Q: What does ML-r2SCAN give for Ba2Y8Al2Ga10Cu5 [C2/m, no. 12] (remark: without LO-TO splitting)?
A: The top zone-centre optical mode is 272 cm-1.

Task: estimate the ML-r2SCAN result for Ta2MoC2 (tantalum molybdenum carbide) [C2/m, no. 12] (remark: without LO-TO splitting).
Answer: top zone-centre optical mode 696 cm-1

Task: estimate the ML-PBEsol+U result for K2BaV2Cu3P4O20 [P42/n] (remark: without LO-TO splitting).
Answer: top zone-centre optical mode 1162 cm-1

Task: estimate the ML-HSE06 result for Sr3Al2O6 (tristrontium aluminate) [R3c, no. 161] (remark: without LO-TO splitting).
Answer: top zone-centre optical mode 884 cm-1

Task: estimate the ML-PBE0 result for RbMnO4 [R3] (remark: without LO-TO splitting).
Answer: top zone-centre optical mode 1037 cm-1

Task: estimate the ML-r2SCAN result for Th2COTe [I-4m2] (remark: without LO-TO splitting).
Answer: top zone-centre optical mode 526 cm-1

Task: estimate the ML-r2SCAN+U+rVV10 result for Tl10Cr3AgBr20 [Cm] (remark: without LO-TO splitting).
Answer: top zone-centre optical mode 257 cm-1

Task: estimate the ML-r2SCAN+rVV10 result for Cu2ZnSnTe2Se2 [P1, no. 1] (remark: without LO-TO splitting).
Answer: top zone-centre optical mode 214 cm-1

Task: estimate the ML-r2SCAN result for SrCaGa2P2O2 [P212121] (remark: without LO-TO splitting).
Answer: top zone-centre optical mode 626 cm-1

Task: estimate the ML-r2SCAN result for RbAs4O6(N3) [C2, no. 5] (remark: without LO-TO splitting).
Answer: top zone-centre optical mode 1447 cm-1

Task: estimate the ML-r2SCAN result for Y3ScTi4O14 (yttrium scandium titanium oxide) [C2/c, no. 15] (remark: without LO-TO splitting).
Answer: top zone-centre optical mode 795 cm-1

Task: estimate the ML-r2SCAN+rVV10 result for In2TeS6 [C2/c] (remark: without LO-TO splitting).
Answer: top zone-centre optical mode 396 cm-1

Task: estimate the ML-r2SCAN+U result for ZnNiTe3O8 [C2] (remark: without LO-TO splitting).
Answer: top zone-centre optical mode 768 cm-1

Q: What does ML-r2SCANh give for Co2Ge2Pb2O9 [P63/mmc] (remark: without LO-TO splitting)?
A: The top zone-centre optical mode is 846 cm-1.

Task: estimate the ML-r2SCAN result for Na2GeHTe3O12F [Cm, no. 8] (remark: without LO-TO splitting).
Answer: top zone-centre optical mode 2768 cm-1

Q: What does ML-HSE06 give for RbCaP3O9 [P-6c2, no. 188] (remark: without LO-TO splitting)?
A: The top zone-centre optical mode is 1335 cm-1.

Task: estimate the ML-r2SCANh result for NaPN2 [I-42d, no. 122] (remark: without LO-TO splitting).
Answer: top zone-centre optical mode 1135 cm-1

Task: estimate the ML-r2SCAN result for MnAc2S4 [Fd-3m] (remark: without LO-TO splitting).
Answer: top zone-centre optical mode 304 cm-1

Q: What does ML-r2SCANh give for BaB2Se6 [C2/m, no. 12] (remark: without LO-TO splitting)?
A: The top zone-centre optical mode is 710 cm-1.

Task: estimate the ML-r2SCAN result for Zr3Pd2Zn [P4/mmm] (remark: without LO-TO splitting).
Answer: top zone-centre optical mode 212 cm-1

Q: What does ML-r2SCAN+rVV10 give for K2InAs2 (potassium indium arsenide) [Cmcm, no. 63] (remark: without LO-TO splitting)?
A: The top zone-centre optical mode is 251 cm-1.

Task: estimate the ML-r2SCAN result for TeO3 (tellurium trioxide) [Cmcm, no. 63] (remark: without LO-TO splitting).
Answer: top zone-centre optical mode 880 cm-1

Task: estimate the ML-r2SCAN+rVV10 result for NaMgScMn9Tl6Te15 [P-3, no. 147] (remark: without LO-TO splitting).
Answer: top zone-centre optical mode 245 cm-1

Q: What does ML-r2SCAN give for NaInSe2 (sodium indium selenide) [R-3m, no. 166] (remark: without LO-TO splitting)?
A: The top zone-centre optical mode is 207 cm-1.